Surrogate-model predictions

crystal  symmetry  system  functional  remark  result
sinoite (Si2N2O)  -  substitutional C on the Si sublattice next to an extra, interstitial Mn atom  ML-HSE06  shallow levels aren't counted  transition level below conduction band (+1/0) 3.05 eV
La2O3  P-3m1  vacancy-mediated Se_O (V_O partner) with charge 0, hexagonal  ML-estimated r2SCAN  -  migration barrier 2.95 eV
diamond-cubic Ge  Fd-3m  O_Ge-Te_Ge complex  ML-estimated HSE06  -  binding energy (positive if they attract) (O_Ge(-2) + Te_Ge(+2) → O_Ge–Te_Ge(0)) 2.25 eV
zinc-blende GaAs  -  1NN complex of interstitial Cr with the In-on-Ga substitution  ML-HSE06  shallow levels aren't counted  thermodynamic charge transition level (+1/0) from the valence band 1.01 eV
β-Ga2O3  -  complex of chlorine replacing an oxygen atom and interstitial fluorine  ML-predicted HSE06  -  binding energy in the neutral charge state 3.68 eV
h-BN  P63/mmc  complex of Be at a site normally held by B and one Sb atom in place of a host B atom at nearest-neighbour separation  ML-predicted HSE06  -  binding energy (positive if they attract) (Fermi level at the valence band's top) 1.35 eV
monoclinic HfO2  P21/c  vacant Hf site paired with a Na atom at an interstitial site  ML-estimated HSE06  -  binding energy (positive if they attract) (between neutral defects) 5.92 eV
GeO2  P3121  interstitial B diffusion, α-quartz, charge +3  estimated r2SCAN  -  kinetic barrier to long-range diffusion 0.91 eV